Wherever a method is named below, the value is a machine-learned estimate of what it would give, not a calculation or measurement. Some random noise has been added.

The short answer is that the ML-predicted HSE06 defect-defect binding energy for an interstitial Hf atom directly beside Pt on the Ge sublattice in germanium (remark: all defects neutral) is about 1.8 eV.
The value we adopt for the ML-predicted HSE06 interstitial-to-cluster binding energy of a dopant-vacancy complex of composition Si3V in Ge after capturing the Ag_i defect (remark: all defects neutral) is 4.0 eV.
For a defect pair in Si with substitutional Pt next to one Hf atom in place of a host Si atom (remark: all defects neutral), the pairwise binding energy at the ML-predicted HSE06 level of theory is 1.7 eV.
Result for a substitutional Cl atom directly beside Sr on the Ge sublattice in Ge (Fd-3m), ML-predicted HSE06 level, binding energy (energy released when two neutral defects form a neutral pair): 2.84 eV.
Modelling Se on the Ge sublattice directly beside one Ni atom in an interstitial position in SiGe, ordered as zinc blende (the real alloy is random) with ML-predicted HSE06, one finds that the pair binding strength (energy by which the neutral pair lies below its separate neutral constituents) is 1.0 eV.
We consider a complex of Hf on the Si sublattice and substitutional In on the Si site at nearest-neighbour separation in SiGe (F-43m) (remark: all defects neutral), for which the ML-predicted HSE06 binding energy is about 0.70 eV.
According to ML-predicted HSE06, the binding energy (cost of moving the two defects far apart, all species neutral) for a complex of a single H atom replacing Si and a substitutional Sc atom at nearest-neighbour separation in silicon equals 3.2 eV.
Method: ML-predicted HSE06; property: incremental interstitial binding energy; structure: an interstitial Mo atom added to a vacant site bordered by two P in substitutional positions in Ge (remark: all defects neutral); value: 3.8 eV.
Property: total vacancy-dopant binding energy; system: a monovacancy with two Be and two Te substituted in its first shell in Si (Fd-3m) (remark: all defects neutral); ML-predicted HSE06 value: about 9.4 eV.
For substitutional La on the Ge site next to one Na atom in an interstitial position in Ge, the pair binding strength (energy by which the neutral pair lies below its separate neutral constituents) at the ML-predicted HSE06 level of theory is 1.6 eV.
The binding energy obtained with ML-predicted HSE06 for a complex of substitutional Na on the Si site and a single Ni atom replacing Si at nearest-neighbour separation in SiGe (remark: all defects neutral) is 0.9 eV.
Applied to an interstitial O atom added to the vacancy-dopant cluster InV in Si (remark: all defects neutral), ML-predicted HSE06 gives the interstitial-to-cluster binding energy as 1.9 eV.
When an interstitial Ti atom adjacent to Mo at a site normally held by Si in silicon is treated with ML-predicted HSE06, the binding energy (drop in energy from two distant neutral defects to one neutral pair) is 2.5 eV.
The ML-predicted HSE06 result for the defect-pair binding energy of an interstitial B atom adjacent to Re on a host lattice site in silicon (remark: all defects neutral) is 3.0 eV.
